- triclinic AlCuNaS<sub>2</sub> [P-1]: ML-r²SCAN vibrational free energy (298 K) -10 meV/atom
- orthorhombic CoCuF<sub>4</sub> [Cmmm]: ML-r²SCAN+U vibrational free energy (298 K) 14 meV/atom
- rhombohedral Ba<sub>4</sub>CaO<sub>12</sub>Rh<sub>3</sub> [R-3m]: ML-r²SCAN vibrational free energy (298 K) 18 meV/atom
- rhombohedral O<sub>6</sub>Rb<sub>6</sub>Te [R-3]: ML-r²SCAN vibrational free energy (298 K) -13 meV/atom
- MnKO2 [Pmmn, No. 59]: ML-r²SCAN+U vibrational free energy (298 K) 24 meV/atom
- LiCuAl2S4 [I-4]: ML-r²SCAN vibrational free energy (298 K) 15 meV/atom
- orthorhombic AsCa<sub>2</sub>MnO<sub>8</sub> [Cmmm]: ML-r²SCAN+U vibrational free energy (298 K) 47 meV/atom
- NpHIBr [R3m]: ML-r²SCAN+rVV10 vibrational free energy (298 K) -8 meV/atom
- rhombohedral Ca<sub>4</sub>N<sub>8</sub>Sn<sub>3</sub>Ti [R-3m]: ML-r²SCAN vibrational free energy (298 K) 37 meV/atom
- orthorhombic AgSe<sub>4</sub>YZr [Imma]: ML-r²SCAN vibrational free energy (298 K) -43 meV/atom
- tetragonal AlO<sub>4</sub>Pt [I4<sub>1</sub>md]: ML-r²SCAN vibrational free energy (298 K) 67 meV/atom
- Re12MnO20 [I23]: ML-r²SCAN vibrational free energy (298 K) 40 meV/atom
- orthorhombic AlRhRuSc [Pmmm]: ML-r²SCAN vibrational free energy (298 K) -1 meV/atom
- Ba2CuO2(BO3) [P2/m]: ML-r²SCAN vibrational free energy (298 K) 36 meV/atom
- trigonal Ba<sub>4</sub>F<sub>30</sub>Ra<sub>8</sub>Sr<sub>3</sub> [P-3m1]: ML-r²SCAN vibrational free energy (298 K) -21 meV/atom
- monoclinic LiO<sub>6</sub>OsSr<sub>3</sub> [C2]: ML-r²SCAN vibrational free energy (298 K) 20 meV/atom
- triclinic Fe<sub>3</sub>Hf<sub>5</sub>Si<sub>8</sub> [P-1]: ML-r²SCAN vibrational free energy (298 K) 8 meV/atom
- monoclinic HN<sub>31</sub>Si<sub>16</sub>Zn<sub>16</sub> [C2/c]: ML-r²SCAN vibrational free energy (298 K) 78 meV/atom
- KTi2Se3 [P63/mmc]: ML-r²SCAN vibrational free energy (298 K) -26 meV/atom
- K12ScGa3B8O24 [C2221]: ML-r²SCAN+U vibrational free energy (298 K) 49 meV/atom
- MoO3 [P-1]: ML-r²SCAN vibrational free energy (298 K) 50 meV/atom
- orthorhombic Ca<sub>2</sub>CdHgSe<sub>4</sub> [Pnma]: ML-r²SCAN+rVV10 vibrational free energy (298 K) -52 meV/atom
- trigonal F<sub>6</sub>HInSr [P312]: ML-r²SCAN+U vibrational free energy (298 K) 27 meV/atom
- SrAl4Cu2O9 [Immm]: ML-r²SCAN vibrational free energy (298 K) 57 meV/atom